Surrogate-model predictions

| Compound | System | Method | Remark | Result |
|---|---|---|---|---|
| wurtzite AlN | complex of arsenic in place of one aluminum atom and a K_i interstitial | estimated HSE06 | - | charge-conserving binding energy for As_Al(-2) + K_i(+1) → As_Al–K_i(-1) 2 eV |
| α-quartz SiO2 | Li substituting for Si next to Li on the Si site | ML-HSE06 | shallow levels aren't counted | transition level above valence band (+1/0) 1.12 eV |